Estimates from a network trained on simulations for materials that may not exist.

Th$_6$V$_{10}$Tc$_3$GeRu$_2$ (No. 123) by ML-DFT (r2SCAN) → formation energy -0.19 eV/atom